# ML estimates for real and hypothetical materials (not simulated directly)

[ML-r²SCAN with hybrid band edges] a-Sr₀.₇Ga₀.₃O₁.₁₅ deposited on 4H-SiC (remark: a learned potential made the glass; this method failed a lab check): conduction band discontinuity (Sr₀.₇Ga₀.₃O₁.₁₅ relative to 4H-SiC) = -0.33 eV
[ML-r2SCAN] amorphous MgO–La₂O₃–GeO₂ (59.3 mol% MgO, 16.3 mol% La₂O₃, 24.4 mol% GeO₂) (remark: a learned potential made the glass): predicted electronic gap counting tail states = 3.80 eV
[ML-r²SCAN+rVV10] amorphous Al₀.₈Si₀.₂O₀.₉₄N₀.₄₄ (remark: a learned potential made the glass): density ρ = 3.06 g cm⁻³
[ML-r2SCAN] KSbRuO₆ (space group R-3m): average LTC at 300 K excluding isotope scattering, from r2SCAN Boltzmann transport calculations = 3.00 W/mK
[ML-r²SCAN+rVV10] amorphous Y₀.₃₈Si₀.₃₆Al₀.₂₆O₀.₆₇N₀.₆₇ (remark: a learned potential made the glass): Young's modulus of elasticity = 141 GPa
[ML-r²SCAN+rVV10 with HSE06 band edges] orthorhombic CaSO₄(010) deposited on monoclinic LaNbO₄(110): band offset VBM(CaSO₄) − VBM(LaNbO₄) = -1.56 eV
[ML-DD-RSH-CAM] Ca₂Pt₃O₈ (space group R-3m), La_Ca center (remark: further charges may be stable): transition level ε(1+/0) measured from the VBM = 2.67 eV
[ML-r²SCAN+rVV10] C₆H₁₆Br₄CuN₂ (space group P-1): electron effective mass m* = 15.2 m_e
[ML-r2SCAN] CsAl₃GeO₇ (space group P4₃32): effective hole mass = 6.6 m_e
[ML-r²SCAN+rVV10] CsK2Cd3Cl9 (space group P3112): electron effective mass m* = 0.42 m_e
[ML-r²SCAN+rVV10 with HSE06 band edges] InSe monolayer in contact with Zn(10-10) (remark: this method failed a lab check): Schottky barrier height for electrons = 0.24 eV
[ML-r2SCAN] ThZr3S8 (space group P-3m1), (10-11) surface, from the bulk band edges: ionization potential (IP) = 6.43 eV